Q: What does ML-r²SCAN+rVV10 give for the (010) facet of monoclinic C8F8Cl2CoN2S2 (No. 15) (from the bulk band edges)?
A: The VBM depth below vacuum is 5.83 eV.

Q: What does ML-r²SCAN+U give for the (11-26) facet of rhombohedral LiSiBO4 (No. 146) (from the bulk band edges)?
A: The VBM depth below vacuum is 8.18 eV.

Q: What does ML-HSE give for the (0001) facet of trigonal Nd2Te3O12 (No. 164) (from the bulk band edges) (remark: 4f levels left out)?
A: The VBM depth below vacuum is 7.29 eV.

Task: estimate the ML-r²SCAN result for the (100) facet of tetragonal zinc gallium telluride (ZnGa2Te4) (No. 82) (from the bulk band edges).
Answer: VBM depth below vacuum 5.70 eV

Task: estimate the ML-r²SCAN+rVV10 result for the (110) surface of Mg3HgTe2S2 (P-43m) (from the bulk band edges).
Answer: VBM depth below vacuum 5.90 eV

Q: What does ML-HSE give for the (11-3) facet of monoclinic Ca2InCeO6 (No. 14) (from the bulk band edges)?
A: The VBM depth below vacuum is 6.83 eV.

Q: What does ML-HSE give for the (101) facet of monoclinic Na2ScPuTe4 (No. 10) (from the bulk band edges)?
A: The VBM depth below vacuum is 4.88 eV.

Q: What does ML-r²SCAN give for the (010) facet of orthorhombic SrTa6O16 (No. 38) (from the bulk band edges)?
A: The VBM depth below vacuum is 6.53 eV.

Q: What does ML-HSE give for the (110) facet of triclinic Rb2WO4·8H2O (No. 2) (from the bulk band edges)?
A: The VBM depth below vacuum is 6.95 eV.

Q: What does ML-HSE give for the (001) facet of monoclinic FeTa3O8 (No. 8) (from the bulk band edges)?
A: The VBM depth below vacuum is 4.55 eV.

Q: What does ML-HSE give for the (211) surface of Ba2InNbO6 (Fm-3m) (from the bulk band edges)?
A: The VBM depth below vacuum is 6.81 eV.

Q: What does ML-HSE give for the (100) surface of Ba7Li14MgZn2Te17 (Pmm2) (from the bulk band edges)?
A: The VBM depth below vacuum is 4.93 eV.

Q: What does ML-HSE give for the (121) facet of orthorhombic Lu2SnO4 (No. 71) (from the bulk band edges)?
A: The VBM depth below vacuum is 4.55 eV.

Task: estimate the ML-HSE result for the (11-1) facet of monoclinic MnSbO5 (No. 15) (from the bulk band edges).
Answer: VBM depth below vacuum 8.75 eV

Q: What does ML-r²SCAN give for the (100) surface of CaCuSbSe3 (P21/m) (from the bulk band edges)?
A: The VBM depth below vacuum is 4.44 eV.

Q: What does ML-r²SCAN+rVV10 give for the (001) facet of monoclinic K2Rb6Ca4HfZr3Se16 (No. 14) (from the bulk band edges)?
A: The VBM depth below vacuum is 3.25 eV.